Calculated results with some random noise added

Compound	Symmetry	Case	Method	Remark	Result
monoclinic HfO2	-	interstitial Ca atom, q = +2	approximate r2SCAN	-	migration barrier (within the (-1 0 2) plane) 2.13 eV
GeO2	-	Al_i in charge state +3, α-quartz	approximate HSE06	-	long-range migration barrier (along [0 0 1]) 0.17 eV
zinc-blende BAs	-	0 state of mobile interstitial Sn	approximate r2SCAN	-	migration barrier (in all three dimensions) 3.03 eV
fcc Ni	-	vacancy-assisted W on Ni sites (with V_Ni)	approximate r2SCAN	-	energy barrier for diffusion (excluding formation) (in all three dimensions) 1.2 eV
Ru	-	Cr_Ru bound to a nearest-neighbour Ru vacancy, hcp	approximate r2SCAN	-	migration enthalpy (in all three dimensions) 1.92 eV
WSe2	P63/mmc	B(i) in charge state -1, bulk 2H	approximate HSE06	-	migration barrier (within the (0 0 1) plane) 2.07 eV
TiO2	-	La atom at an interstitial site in charge state +3, anatase	approximate r2SCAN	-	diffusion barrier (within the (0 0 1) plane) 1.6 eV
zinc-blende ZnTe	-	Mg_Zn with a neighbouring V_Zn in charge state -2	approximate r2SCAN	-	activation energy for migration (in all three dimensions) 1.42 eV
SiC	F-43m	interstitial Ge atom, q = 0, 3C	approximate HSE06	-	rate-limiting migration barrier (in all three dimensions) 1.76 eV
YOF	-	Pt_i^0, rhombohedral	approximate HSE06	-	activation energy for migration (within the (0 0 1) plane) 1.26 eV
β-Ga2O3	-	mobile interstitial Li in charge state +1	approximate HSE06	-	rate-limiting migration barrier (along [0 1 0]) 0.14 eV
BN	P63/mmc	Ag migration by the interstitial mechanism, hexagonal, charge 0, unpaired electrons: 1	approximate r2SCAN	-	energy barrier for diffusion (excluding formation) (within the (0 0 1) plane) 0.73 eV
SnO2	-	vacancy-mediated Cl_O (V_O partner) carrying total charge +3, rutile	approximate HSE06	-	activation energy for migration (in all three dimensions) 1.42 eV
NiSi	-	B_Si-V_Si pair, orthorhombic	approximate r2SCAN	-	kinetic barrier to long-range diffusion (along [0 1 0]) 1.31 eV
hafnon, HfSiO4	-	mobile interstitial F carrying total charge -1	approximate HSE06	-	long-range migration barrier (along [0 0 1]) 0.06 eV
Hf0.5Zr0.5O2 in hafnia's polar orthorhombic form, with Hf and Zr in alternate (001) planes	-	La atom at an interstitial site with charge +3	approximate r2SCAN	r2SCAN's barrier changed by -0.43 eV from the smaller supercell to the larger, so it may not be converged in the cell's size; In r2SCAN a form with the displaced host atom further from the guest, or the host further rearranged, lies up to 0.4 eV below the lowest compact form; The r2SCAN search in 96 sites also met a path whose top is at only about 2.9 eV; The lowest form's or the saddle's largest moves, in the smaller cell and then in HSE06, add up to over 0.8 Å, so HSE06's value is less sure	migration barrier (along [0 0 1]) 2.93 eV
YF3	Pnma	La_int in the +3 charge state, orthorhombic	approximate r2SCAN	In r2SCAN a form with the displaced host atom further from the guest, or the host further rearranged, lies up to 0.4 eV below the lowest compact form	energy barrier for diffusion (excluding formation) (within the (1 0 0) plane) 2.01 eV
TiN	Fm-3m	Pd_Ti–V_Ti complex, rock-salt	approximate r2SCAN	-	migration barrier (in all three dimensions) 2.97 eV
ZnSe	F-43m	Ti_int^+2, zinc-blende, unpaired electrons: 2	approximate r2SCAN	The search reached its limit of time before it had tried every likely hop, so a lower path is likelier than usual	energy barrier for diffusion (excluding formation) (in all three dimensions) 1.61 eV
LaAlO3	-	diffusing Si interstitials in charge state 0, rhombohedral	approximate HSE06	r2SCAN's barrier changed by -0.34 eV from the smaller supercell to the larger, so it may not be converged in the cell's size	diffusion barrier (in all three dimensions) 1.47 eV
litharge-type SnO	-	Sb interstitial with charge +1	approximate r2SCAN	-	rate-limiting migration barrier (within the (0 0 1) plane) 0.69 eV